{"compound": "V2Ir2C", "space_group": "#194", "system": "(0001)-oriented surface", "method": "ML-r2SCAN", "vacuum work function [eV]": 5.16}
{"compound": "V6InSi", "space_group": "#200", "system": "(110)-oriented surface", "method": "ML-r2SCAN", "vacuum work function [eV]": 4.12}